A fitted model's guesses for real and hypothetical materials (not simulated directly)

Y3AlTiS7 in P63, #173, (11-20) face, from the bulk band edges; ML-r2SCAN; ionisation energy: 3.25 eV
Mn3Fe5O12 in R-3, (11-20) surface, from the bulk band edges; ML-HSE06; ionisation energy: 6.59 eV
KLaF4 in Pnma, #62, (101) face, from the bulk band edges; ML-HSE06; ionisation energy: 9.02 eV
YAsO4 in I41/amd, #141, (110) face, from the bulk band edges; ML-r2SCAN; ionisation energy: 8.39 eV
BaHo2NiO5 in Immm, (103) surface, from the bulk band edges; ML-HSE06 (remark: 4f levels left out); ionisation energy: 5.32 eV
Sr11Sb4Te5 in Cc, #9, (33-1) face, from the bulk band edges; ML-HSE06; ionisation energy: 3.92 eV
Cd2GeO4 in Fddd, (010) surface, from the bulk band edges; ML-HSE06; ionisation energy: 8.31 eV
Y6IrI10 in P-1, #2, (001) face, from the bulk band edges; ML-HSE06; ionisation energy: 4.25 eV
cubic double perovskite Ba2YNbO6, (110) face, from the bulk band edges; ML-r2SCAN; ionisation energy: 5.89 eV
AgPtCl5 in C2/c, #15, (11-1) face, from the bulk band edges; ML-r2SCAN; ionisation energy: 6.83 eV
PbBi2O5 in Pnma, #62, (001) face, from the bulk band edges; ML-HSE06; ionisation energy: 6.15 eV
Rb3Sb in Fm-3m, (110) surface, from the bulk band edges; ML-HSE06; ionisation energy: 2.70 eV
MgCO3 in R-3c, #167, (10-14) face, from the bulk band edges; ML-HSE06; ionisation energy: 8.53 eV
NiSi2O5 in P1, #1, (12-3) face, from the bulk band edges; ML-HSE06; ionisation energy: 8.38 eV
Ca2TaO3 in P-3m1, #164, (10-10) face, from the bulk band edges; ML-HSE06; ionisation energy: 3.58 eV
CaMoF6 in P-1, #2, (010) face, from the bulk band edges; ML-r2SCAN+U; ionisation energy: 7.20 eV